Estimates for ideal, clean interfaces

## Nb3S4(10-10) [P63/m]/Co(110) [Fm-3m] stack
surrogate r²SCAN+rVV10 results
work of separation: 2.17 J/m²

## Cu3Al(001) [Pmmn]/Pt2Ge3(100) [Pnma] stack
surrogate r²SCAN+rVV10 results
work of separation: 2.43 J/m²

## CoSi(100) [P213]/TiW(100) [Fd-3m] [bcc (100)] stack
surrogate r²SCAN+rVV10 results
work of separation: 4.64 J/m²

## V(100) [Im-3m]/TaS3(10-2) [P21/m] stack
surrogate r²SCAN+rVV10 results
work of separation: 3.41 J/m²

## La(111) on HfSiO4(100) (zircon structure)
surrogate r²SCAN+rVV10 results
remark: this method failed a lab check: a work of adhesion's change between two substrates
work of separation: 1.45 J/m²

## CoSn(20-21) [P6/mmm]/MgAg(111) [Pm-3m] stack
surrogate r²SCAN+rVV10 results
work of separation: 1.99 J/m²

## Cd(0001) coating on SrO(001) (rock salt structure)
surrogate r²SCAN+rVV10 results
remark: this method failed a lab check: a work of adhesion's change between two substrates
work of separation: 0.72 J/m²

## Fm-3m LaSe(100) on P4/mmm TiAlN2(001) [rock salt (100)]
surrogate r²SCAN+rVV10 results
work of separation: 0.96 J/m²

## ZrB12(100) [Fm-3m]/CoGe(100) [C2/m] stack
surrogate r²SCAN+rVV10 results
work of separation: 3.16 J/m²

## Pnma InSbS3(001) on Ibam SiSe2(100)
surrogate r²SCAN+rVV10 results
work of separation: 0.15 J/m²

## Bi(0001) coating on TiN(110) (rock salt structure)
surrogate r²SCAN+rVV10 results
remark: this method has passed no lab check, and failed one on pairs that react
work of separation: 1.02 J/m²

## MnTe(10-12) [P63/mmc]/Y6WO12(10-11) [R-3] stack
surrogate r²SCAN+rVV10 results
work of separation: 1.34 J/m²

## Y3Ge4(001) [Cmcm]/GaN(0001)B [P63mc] stack
surrogate r²SCAN+rVV10 results
remark: this method failed a lab check: work of separation
work of separation: 2.85 J/m²

## Ti6Ge5(010) [Ibam]/AuZn(110) [Pm-3m] stack
surrogate r²SCAN+rVV10 results
work of separation: 2.52 J/m²

## SmRh(110) [Pm-3m]/SrTl(110) [Pm-3m] stack
surrogate r²SCAN+rVV10 results
work of separation: 1.69 J/m²

## Pd3Te2(010) [Cmcm]/Y2S3(10-1) [P21/m] stack
surrogate r²SCAN+rVV10 results
remark: this method failed a lab check: work of separation
work of separation: 0.91 J/m²